Pm-3m Ti3AlC(100) on Fm-3m BaS(100) / ML-r2SCAN+rVV10 with HSE06 band edges (remark: this method failed a lab check) / n-type SBH 0.24 eV
fcc Al(100)/cubic CrN(100) Schottky contact / ML-r2SCAN+rVV10 with HSE06 band edges (remark: this method failed a lab check) / n-type SBH 0.45 eV